Machine-learning estimates, not calculations

ZnSe, -3 state of Zn-site Cu with an adjacent Zn vacancy, zinc-blende
functional: ML-estimated r2SCAN
migration energy: 1.35 eV

GeO2, C_int, q = -2, α-quartz
functional: estimated HSE06
hopping barrier for long-range diffusion: 1.81 eV

ZrO2 in P21/c, mobile interstitial Mo carrying total charge +4, monoclinic
functional: estimated r2SCAN
activation energy for migration: 2.4 eV